AgBiSBr2 [No. 63] was studied in ML-r²SCAN+rVV10 and r²SCAN, where its wavenumber of the highest-lying longitudinal polar phonon equals 295 cm-1.

Within ML-r²SCAN, LaNbO4 [No. 15] is found to have a wavenumber of the highest-lying longitudinal polar phonon of 831 cm-1.

Within ML-r²SCAN, CaMgSi2P4 [I-4] is found to have a wavenumber of the highest-lying longitudinal polar phonon of 522 cm-1.

CrSeBr [No. 146] was studied in ML-r²SCAN+rVV10 and HSE06, where its wavenumber of the highest-lying longitudinal polar phonon equals 302 cm-1.

KGa3Cr2O8(OH)6 [No. 166] was studied in ML-r²SCAN, where its wavenumber of the highest-lying longitudinal polar phonon equals 3731 cm-1.

cubic Cr3B7O13I boracite was studied in ML-r²SCAN+U and HSE06, where its wavenumber of the highest-lying longitudinal polar phonon equals 1273 cm-1.

Within ML-r²SCAN and r²SCAN+rVV10, Sb3AsS6 [No. 26] is found to have a wavenumber of the highest-lying longitudinal polar phonon of 367 cm-1.

GeOS [P21/c] was studied in ML-r²SCAN and r²SCAN+rVV10, where its wavenumber of the highest-lying longitudinal polar phonon equals 884 cm-1.

Na2Sc2NiPdF12 [No. 33] was studied in ML-r²SCAN, where its wavenumber of the highest-lying longitudinal polar phonon equals 616 cm-1.

BaTm2PtO5 [No. 127] was studied in ML-r²SCAN and HSE06, where its wavenumber of the highest-lying longitudinal polar phonon equals 735 cm-1.

Within ML-r²SCAN+rVV10 and r²SCAN, RaCe3AlVS9 [No. 36] is found to have a wavenumber of the highest-lying longitudinal polar phonon of 507 cm-1.

K2Ca2Si3O9 [Pc] was studied in ML-r²SCAN, where its wavenumber of the highest-lying longitudinal polar phonon equals 1096 cm-1.